# ML estimates for real and hypothetical materials (not simulated directly)

Calculations on a Ru(11-20) contact to 1L HfS2 with ML-r2SCAN+rVV10 with HSE06 band edges (remark: this method failed a lab check) yield an E_c − E_F at the interface of 0.6 eV.
With ML-r2SCAN+rVV10 with HSE06 band edges, we obtain for a MoSi2(110) contact to 1L MoTe2 (remark: this method failed a lab check) an E_c − E_F at the interface of 0.5 eV.